In place of calculations or measurements, all entries below give a machine-learned model's estimate of what the named method would yield. Some random noise has been added.

The value we adopt for the surrogate HSE06 pairwise binding energy of the first-neighbour pair formed by a vacancy on the La sublattice and interstitial F in LaAlO3 (remark: all defects neutral) is 1.39 eV.
For Pt at an interstitial site where NiGe meets Si(001) (remark: an idealized interface), the dopant segregation energy (positive if the dopant prefers the semiconductor interior to every interface site) expected from surrogate r2SCAN is about -2.6 eV.
For one Co atom in an interstitial position added to a vacancy decorated with two As on adjacent substitutional sites in Ge, surrogate HSE06 gives the interstitial detachment energy (cost of moving the added interstitial far from the cluster, all species neutral) as 3.1 eV.
The surrogate r2SCAN data give the interfacial dopant segregation energy for the PdH (relaxed from COD 1539199)/Si(111) interface with Sb substituting for Si (remark: an idealized interface) as -0.79 eV.
We consider the Mo interstitial as a nearest neighbour of H on the O sublattice in BeO (P63mc), for which the surrogate HSE06 complex binding energy (sum of the two neutral formation energies minus that of the neutral pair) is 3.39 eV.
Our surrogate HSE06 estimate of the pairwise binding energy for Mo at a site normally held by Zn directly beside Li at a site normally held by Zn in wurtzite ZnO (remark: all defects neutral) is 3.5 eV.
The surrogate r2SCAN work of adhesion (energy per area to part the interface into relaxed surfaces, leaving the impurity where the energy is lower) for a film of W(110) on SiO2(111) (α-cristobalite structure) with N at 10.5 atoms per nm² at the interface (remark: not checked against measurements) is about 0.32 J/m2.
Surrogate HSE06 binding energy for a defect pair in Si (Fd-3m) with vanadium at an interstitial site next to Ti on the Si sublattice (remark: all defects neutral): 1.6 eV.
We consider an interstitial Li atom where PdGe meets Ge(001) (remark: an idealized interface), for which the surrogate r2SCAN segregation energy is -0.9 eV.
The surrogate HSE06 total association energy (energy released when the vacancy and all dopants come together, all species neutral) for a single SbIn2V defect in silicon is 5.3 eV.
Applied to Si on a host lattice site adjacent to substitutional vanadium in Ge (Fd-3m), surrogate HSE06 gives the pair binding energy (energy of the isolated neutral defects minus that of the neutral pair) as 0.0 eV.
With exchange and correlation described by surrogate HSE06, the defect-pair binding energy for the first-neighbour pair formed by the Co-on-Ge substitution and the Na_i defect in germanium (remark: all defects neutral) is 1.52 eV.
Result for the ZrPt3/SiGe(110) interface with C at a site normally held by Si (remark: an idealized interface), surrogate r2SCAN level, best-site segregation energy: -0.2 eV.
Surrogate HSE06 predicts the pair dissociation energy (energy needed to split the neutral pair into isolated neutral defects) for HfZrO4 with one Sr atom in place of a host Hf atom sitting right next to Sb on the O sublattice to be 2.83 eV.
